# ML estimates for materials that may not exist (not simulated directly)

When the (311) surface of AgAl5S8 (space group F-43m) (from the bulk band edges) is calculated with ML-HSE06, the ionization potential (IP) is 6.2 eV.
When the VS2/1L-PdSe2 contact is calculated with ML-r²SCAN+rVV10, the energy per unit area to separate the interface into unrelaxed slabs is 0.3 J m⁻².